Formula & Space group & Method & Result \\
\hline
LaInS$_3$ & P2$_1$/c & ML-r²SCAN and r²SCAN+rVV10 & electronic permittivity 6.54 \\
Mg$_2$In$_3$VS$_8$ & R$\bar{3}$m & ML-r²SCAN & electronic permittivity by r2SCAN 6.18 \\
Ra3PbNb2O9 & P-3m1 & ML-HSE & electronic permittivity 4.72 \\
Cs2ZnTiO4 & I41/amd & ML-r²SCAN & electronic permittivity by r2SCAN 3.31 \\
K$_2$NaGaP$_2$ & Ibam & ML-r²SCAN and r²SCAN+rVV10 & electronic permittivity 5.78 \\
Sr$_2$PdHfO$_6$ & P2$_1$/c & ML-r²SCAN & electronic permittivity by r2SCAN 5.83 \\
MgIr2O4 & Ama2 & ML-r²SCANh & electronic permittivity 6.45 \\
(NH$_4$)$_2$Cd(NH$_3$)$_2$(C$_2$O$_4$)Cl$_2$ & P$\bar{1}$ & ML-r²SCAN & electronic permittivity by r2SCAN 2.56 \\
K$_2$ZrW$_3$O$_{12}$ & P1 & ML-r²SCAN and HSE06 & electronic permittivity 4.00 \\
CuOs$_2$F$_{12}$ & P$\bar{1}$ & ML-HSE & electronic permittivity 2.68 \\
LiPaS$_3$ & Pm$\bar{3}$m & ML-r²SCAN & electronic permittivity by r2SCAN 9.2 \\
Ra2CdAs2 & Cmc21 & ML-HSEsol & electronic permittivity 9.4 \\
NaSr$_{15}$Bi$_4$P$_6$F$_7$ & P2$_1$ & ML-HSE & electronic permittivity 6.53 \\
Ba2Al2CuAgSbO10 & Cm & ML-HSE & electronic permittivity 4.48 \\
Sc$_3$Al$_3$C$_2$O$_5$ & P6$_3$/mmc & ML-PBE0 & electronic permittivity 5.38 \\
MgInTiS$_4$ & Imma & ML-r²SCAN & electronic permittivity by r2SCAN 6.98 \\
Mg$_6$Fe$_3$Cu$_7$As$_2$O$_{20}$ & P1 & ML-PBEsol+U & electronic permittivity 6.36 \\
GaSi$_2$AgP$_3$ & R32 & ML-r²SCAN & electronic permittivity by r2SCAN 14.3 \\
FeNiSeSO$_8$ & I4mm & ML-HSE06, on the structure from r²SCAN+U & electronic permittivity in HSE06 3.43 \\
Mg2PtO4 & P4122 & ML-HSE & electronic permittivity 4.08 \\
ScZrPS$_6$ & Cc & ML-r²SCAN & electronic permittivity by r2SCAN 5.82 \\
TlGeTe$_2$ & P2$_1$/c & ML-r²SCAN and r²SCAN+rVV10 & electronic permittivity 12.9 \\
CaHf$_4$O$_9$ & I$\bar{4}$ & ML-r²SCAN & electronic permittivity by r2SCAN 4.56 \\
Na(O2)F & C2221 & ML-HSE & electronic permittivity 2.10 \\